Machine-learning estimates for materials that may not exist (not calculations)

Within ML-DFT-HSE06, hexagonal SrMg₃Pd₂ in P6/mmm, No. 191 is found to have an estimated band gap of 0.0 eV. Ca₀.₅Pb₀.₅Zr₀.₇₅Ti₀.₂₅O₃/K₀.₅Na₀.₅TaO₃ on a (001) PbTiO₃ substrate was studied in an ML model of a dielectric-dependent hybrid with spin–orbit coupling (remark: this method failed a lab check), where its Ec(K₀.₅Na₀.₅TaO₃) - Ec(Ca₀.₅Pb₀.₅Zr₀.₇₅Ti₀.₂₅O₃) equals -0.7 eV.